Surrogate-model predictions

Q: What does ML-DFT-HSE06 give for Sb on Ge's site next to Se on Ge's site in diamond-cubic Ge (space group Fd-3m)?
A: The binding energy (positive if they attract) (Fermi level at the conduction band's bottom) is 0.34 eV.